Rough figures, taken from calculations and perturbed at random

1. silicon, substitutional Sn on the Si site in the first coordination shell of N substituting for Si: approximate HSE06 energy gain upon N_Si(-1) + Sn_Si(0) → N_Si–Sn_Si(-1) 0.54 eV
2. diamond-cubic Ge (Fd-3m), vacancy of Ge next to interstitial F: approximate HSE06 binding energy (Fermi level at mid-gap) 1.58 eV
3. crystalline InGaZnO4, with Ga and Zn ordered in rows, extra H atom between lattice sites and a vacancy on the In sublattice on neighbouring sites: approximate HSE06 fixed-charge binding energy for v_In(-3) + H_i(+1) → v_In–H_i(-2) 2.07 eV
4. ceria (CeO2) (Fm-3m), O monovacancy and Sc on the Ce sublattice on neighbouring sites: approximate HSE06 binding energy (positive if they attract) (Sc_Ce(-1) + v_O(+2) → Sc_Ce–v_O(+1)) 0.83 eV
5. zircon-type HfSiO4, substitutional F on the O sublattice next to N on the O site: approximate HSE06 complex binding energy, F_O(+1) + N_O(0) → F_O–N_O(+1) 0.37 eV
6. α-Al2O3, vacancy on the Al sublattice directly beside the Hf_Al substitutional defect: approximate HSE06 (remark: v_Al can rearrange into a lower defect) binding energy with pair and constituents neutral 6.97 eV
7. monoclinic ZrO2 (P21/c), 1NN complex of the Sc_Zr substitutional defect with Sc occupying one Zr site: approximate HSE06 equilibrium binding energy at mid-gap -0.49 eV
8. zinc-blende GaAs (F-43m), B on Ga's site next to Ga on As's site: approximate HSE06 (remark: B_Ga–Ga_As can rearrange into a lower defect) defect-pair binding energy for B_Ga(0) + Ga_As(+1) → B_Ga–Ga_As(+1) 0.38 eV
9. zinc-blende SiGe, B on Ge's site next to a vacancy of Ge, an ordered alloy: approximate HSE06 (remark: B_Ge–v_Ge(-2) can rearrange into a lower defect; v_Ge(-3) can rearrange into a lower defect) complex binding energy with E_F at the conduction band's bottom -0.58 eV
10. hexagonal La2O3, F_O-Y_La pair: approximate HSE06 binding energy (positive if they attract) (Fermi level at mid-gap) -0.04 eV
11. zinc-blende CdTe (F-43m), complex of substitutional As on the Te sublattice and a V_Te vacancy: approximate HSE06 charge-neutral pair binding energy 0.84 eV
12. 4H-SiC, nearest-neighbor pair of a carbon atom at an interstitial site and a carbon atom at an interstitial site: approximate HSE06 defect-pair binding energy for C_i(0) + C_i(0) → C_i–C_i(0) 5.39 eV
13. h-BN (P63/mmc), nearest-neighbour pair of a single H interstitial and interstitial H: approximate HSE06 (remark: H_i–H_i(+2) is lower with its parts further apart) charge-conserving binding energy for H_i(+1) + H_i(+1) → H_i–H_i(+2) -1.02 eV
14. monoclinic HfO2 (P21/c), Mg on Hf's site next to W on Hf's site: approximate HSE06 binding energy of the complex formed via Mg_Hf(-2) + W_Hf(-1) → Mg_Hf–W_Hf(-3) -0.23 eV
15. β-Ga2O3 (C2/m), complex of Ti at a Ga site and a vacant O site: approximate HSE06 binding energy (Fermi level at mid-gap) -0.65 eV
16. wurtzite ZnO, O monovacancy and a vacant O site on neighbouring sites: approximate HSE06 (remark: v_O–v_O(+4) may not be converged) binding energy (positive if they attract) (v_O(+2) + v_O(+2) → v_O–v_O(+4)) -1.28 eV
17. cubic Sc2O3 (Ia-3), one Si atom in place of a host Sc atom with the V_O defect as its nearest neighbour: approximate HSE06 energy released by the reaction Si_Sc(+1) + v_O(+1) → Si_Sc–v_O(+2) 0.33 eV
18. bixbyite In2O3, Al on In's site next to Mg on In's site: approximate HSE06 binding energy, neutral complex from neutral partners 0.28 eV
19. rock-salt MgO, Na_Mg-V_O pair: approximate HSE06 binding energy (positive if they attract) (Na_Mg(-1) + v_O(+1) → Na_Mg–v_O(0)) 0.76 eV
20. HfZrO4 (Pc), La on Zr's site next to Y on Hf's site, an ordered alloy: approximate HSE06 (remark: the host may rearrange around La_Zr–Y_Hf(+1); the host may rearrange around La_Zr(+1)) binding energy for La_Zr(+1) + Y_Hf(0) → La_Zr–Y_Hf(+1) 0.97 eV
21. wurtzite GaN (P63mc), substitutional As on the N site paired with the As-on-N substitution at nearest-neighbour distance: approximate HSE06 binding energy (Fermi level at the conduction band's bottom) -0.23 eV
22. In0.5Ga0.5As, with In and Ga in alternate (001) planes (the real alloy is mostly random), sulfur substituting for arsenic paired with an indium vacancy: approximate HSE06 (remark: v_In can rearrange into a lower defect) energy lowering upon pairing, S_As(+1) + v_In(-2) → S_As–v_In(-1) 0.36 eV
23. 2H-WS2 (P63/mmc), nearest-neighbour configuration of the H_i defect and a vacancy on the W sublattice: approximate HSE06 binding energy (positive if they attract) (v_W(-1) + H_i(+1) → v_W–H_i(0)) 1.9 eV
24. rhombohedral LaAlO3, V_La vacancy beside a N atom occupying an O site: approximate HSE06 (remark: the host may rearrange around N_O–v_La(0)) neutral binding energy 3.89 eV